Surrogate-model predictions for real and hypothetical materials

Crystal & Theory & Remark & ΔV$_T$ [V] \\
\hline
a-SiO$_2$/a-HfO$_2$ heterostructure with a ternary oxide interlayer of 50 cation% Ta and 50 cation% Ca & ML-r2SCAN & a learned potential made the glass; this method failed a lab check; the HfO2 is largely crystalline & -0.49 \\
amorphous SiO2/HfO2 with an oxide layer of Ta, at 10.9×10¹⁴ cations/cm² & ML-r2SCAN & a learned potential made the glass; this method failed a lab check; the HfO2 is largely crystalline & -0.22 \\
a-SiO$_2$/a-HfO$_2$ heterostructure with a ternary oxide interlayer of 50 cation% Be and 50 cation% Te & ML-r2SCAN & a learned potential made the glass; this method failed a lab check; the HfO2 is largely crystalline & -0.42 \\
amorphous SiO2/HfO2 with an oxide layer of 75% W and 25% Rb & ML-r2SCAN & a learned potential made the glass; this method failed a lab check; the HfO2 is largely crystalline & -0.88 \\
a-SiO$_2$/a-HfO$_2$ heterostructure with a ternary oxide interlayer of 50 cation% La and 50 cation% Tm & ML-r2SCAN & a learned potential made the glass; this method failed a lab check; the HfO2 is largely crystalline & -0.46 \\
a-SiO$_2$/a-HfO$_2$ heterostructure with a ternary oxide interlayer of 75 cation% Lu and 25 cation% Hg & ML-r2SCAN & a learned potential made the glass; this method failed a lab check; the HfO2 is largely crystalline & -0.54 \\
amorphous SiO2/HfO2 with an oxide layer of 50% Sr and 50% Ni & ML-r2SCAN & a learned potential made the glass; this method failed a lab check; the HfO2 is largely crystalline & -0.92 \\
a-SiO$_2$/a-HfO$_2$ heterostructure with a ternary oxide interlayer of 75 cation% Gd and 25 cation% Rb & ML-r2SCAN & a learned potential made the glass; this method failed a lab check; the HfO2 is largely crystalline & -0.86 \\
a-SiO$_2$/a-HfO$_2$ heterostructure with a ternary oxide interlayer of 50 cation% Po and 50 cation% Dy & ML-r2SCAN & a learned potential made the glass; this method failed a lab check; the HfO2 is largely crystalline & -0.74 \\
a-SiO$_2$/a-HfO$_2$ heterostructure with a ternary oxide interlayer of 50 cation% Sc and 50 cation% Ta & ML-r2SCAN & a learned potential made the glass; this method failed a lab check; the HfO2 is largely crystalline & -0.09 \\
amorphous SiO$_2$–HfO$_2$ dielectric stack whose cerium oxide interlayer contains 10.9×10¹⁴ cations per square centimetre & ML-r2SCAN & a learned potential made the glass; this method failed a lab check; the HfO2 is largely crystalline & -0.49 \\
a-SiO$_2$/a-HfO$_2$ heterostructure with a ternary oxide interlayer of 50 cation% La and 50 cation% V & ML-r2SCAN & a learned potential made the glass; this method failed a lab check; the HfO2 is largely crystalline & -0.39 \\